A fitted model's guesses for materials that may not exist (not simulated directly):

According to an ML model of a learned potential, amorphous Si–Ta–La–O–N (17.1 at.% Si, 11.8 at.% Ta, 3.9 at.% La, 62.5 at.% O and 4.7 at.% N) has a density of 4.69 g/cm³.

According to ML-DFT (r2SCAN), Sc6Ta3Co3Si4C8 in P-1 has a plasma frequency of 2.04 eV.

At the ML-DFT (r2SCAN) level, the (10-2) surface of C9H11Cl3N2O3 in P-1 (from the bulk band edges) shows an ionization potential of 5.92 eV.

At the ML-r2SCAN+rVV10 with HSE06 band edges level, Zr(10-10) (P6_3/mmc)/VFeSb(100) (F-43m) (remark: this method failed a lab check) shows an electron barrier of 0.58 eV.